Output of a DFT surrogate for possibly hypothetical materials (not simulated directly).

ML-HSE06 run on orthorhombic Ca12Ge3O20H4 (#18) finished: predicted direct band gap = 5.4 eV
ML-r2SCAN run on tetragonal Ta3As2PS15 (#99) finished: predicted direct band gap = 1.3 eV
ML-HSE06 run on hexagonal FePaH2Cl8 (#194) finished: predicted direct band gap = 2.5 eV
ML-HSE06 run on orthorhombic Bi4Sc2LiRb4Cs (#72) finished: predicted direct band gap = 1.4 eV
ML-HSE06 run on CaCl2F8 (P4/mcc) finished: predicted direct band gap = 5.2 eV
ML-r2SCAN run on AgCu6VMo5O24 (P1) finished: predicted direct band gap = 0.8 eV
ML-HSE06 run on Mg2Ag7F15 (I222) finished: predicted direct band gap = 1.2 eV
ML-r2SCAN+rVV10 run on monoclinic MoTe4 (#4) finished: predicted direct band gap = 0.5 eV
ML-r2SCAN run on triclinic Sn3TlEr5S14 (#2) (remark: 4f levels left out) finished: predicted direct band gap = 2.2 eV
ML-HSE06 run on SrGdAgS3 (P21/m) finished: predicted direct band gap = 2.0 eV
ML-HSE06 run on tetragonal ThBi2O4I2 (#139) finished: predicted direct band gap = 2.5 eV
ML-r2SCAN+rVV10 run on P7H7ClO2 (Pm-3m) finished: predicted direct band gap = 2.7 eV